formula; functional; remark; rigid work of separation [J/m^2]
crystalline Nb3ZrN4–amorphous silica interface; ML-r2SCAN; a learned potential made the glass; 0.69
crystalline Ir3HfN4–amorphous hafnium silicate interface; ML-r2SCAN; a learned potential made the glass; 1.02
Ru3Ir–amorphous hafnium oxide interface; ML-r2SCAN; a learned potential made the glass; 2.07
crystalline NbAl–amorphous zirconia interface; ML-r2SCAN; a learned potential made the glass; 2.82
crystalline V3Mo–amorphous alumina interface; ML-r2SCAN; a learned potential made the glass; 3.29
Zr3Ag–amorphous silica interface; ML-r2SCAN; a learned potential made the glass; 1.73
largely disordered PtY–amorphous zirconia interface; ML-r2SCAN; a learned potential made the glass; 4.14
CoPb–amorphous alumina interface; ML-r2SCAN; a learned potential made the glass; 0.18
rhodium silicide–amorphous zirconia interface; ML-r2SCAN; a learned potential made the glass; 1.58
largely disordered AlAg–amorphous hafnium oxide interface, with 4.5 interfacial O atoms per nm²; ML-r2SCAN; a learned potential made the glass; 3.60
crystalline MoNi–amorphous hafnium silicate interface, with 7 interfacial O atoms per nm²; ML-r2SCAN; a learned potential made the glass; 1.40
Co3Ba–amorphous zirconia interface; ML-r2SCAN; a learned potential made the glass; 2.02